# Estimates from a network trained on simulations for known or invented materials

* NiMgS2 in #14: ML-HSE06 hybrid DFT estimated band gap 1.85 eV
* K2BiInS4 in #10: ML-HSE06 hybrid DFT estimated band gap 2.22 eV
* Li2Sr2O3 in #139: ML-DD-RSH-CAM with spin-orbit coupling estimated band gap 6.25 eV
* Ti4GeN2 in #162: ML-HSE06 hybrid DFT estimated band gap 0.00 eV
* dimolybdenum carbide in #25: ML-HSE06 hybrid DFT estimated band gap 0.00 eV
* CuBi2O6 in #12: ML-HSE06 hybrid DFT estimated band gap 0.59 eV
* Na5WSbSe8 in #43: ML-HSE06 hybrid DFT estimated band gap 2.04 eV
* Rb2LaGaO4 in #82: ML-HSE06 hybrid DFT estimated band gap 4.63 eV
* NaCu2SbSe4 in #121: ML-HSE06 hybrid DFT estimated band gap 0.86 eV
* ZnSiBiP7 in #20: ML-G0W0 with spin-orbit coupling estimated band gap 1.00 eV
* Cu10Ni3Te14Rh in R-3m: ML-HSE06 hybrid DFT estimated band gap 0.00 eV
* Sr2AcInCu3P in #164: ML-HSE06 hybrid DFT estimated band gap 0.00 eV
* CaSrZnAs2 in #36: ML-HSE06 hybrid DFT estimated band gap 1.20 eV
* TlRhCl6 in C2: ML-HSE06 hybrid DFT estimated band gap 2.74 eV
* PoGe9I8F12 in P-4m2: ML-HSE06 hybrid DFT estimated band gap 2.19 eV
* KBePb2C2O6F3 in R3m: ML-DD-r2SCANH with spin-orbit coupling estimated band gap 6.79 eV
* BaSrSc2H10 in #15: ML-HSE06 hybrid DFT estimated band gap 2.67 eV
* Mn5Te2S6 in #12: ML-HSE06 hybrid DFT estimated band gap 0.00 eV
* Nd7CO10 in #2: ML-HSE06 hybrid DFT (remark: 4f levels left out) estimated band gap 4.30 eV
* Ba3B2S6 in #167: ML-HSE06 hybrid DFT estimated band gap 3.66 eV
* Ho3BeZrN5 in #8: ML-HSE06 hybrid DFT (remark: 4f levels left out) estimated band gap 1.28 eV
* FeMo2O7F in #13: ML-HSE06 hybrid DFT estimated band gap 3.46 eV
* MgMn2Ge3PO12 in #1: ML-HSE06 hybrid DFT estimated band gap 2.43 eV
* CaTi2Sb2O in #123: ML-HSE06 hybrid DFT estimated band gap 0.00 eV
* Y6Sc4Tl5Bi5O35 in #5: ML-HSE06 hybrid DFT estimated band gap 2.36 eV
* Ba4GaW2O10 in #148: ML-HSE06 hybrid DFT estimated band gap 1.05 eV
* BaY(AlO3)2 in #15: ML-HSE06 hybrid DFT estimated band gap 0.35 eV
* Lu2Sn2Ge2Te3S2 in #166: ML-HSE06 hybrid DFT estimated band gap 0.46 eV
* CoCd4Ga7Sn4P16 in #82: ML-HSE06 hybrid DFT estimated band gap 0.83 eV
* Al7Si2P7 in R3m: ML-HSE06 hybrid DFT estimated band gap 1.27 eV
* Ba4TlFeNbSbO12 in #105: ML-HSE06 hybrid DFT estimated band gap 2.23 eV
* Sr5CaBe6Se10S2 in #12: ML-HSE06 hybrid DFT estimated band gap 2.95 eV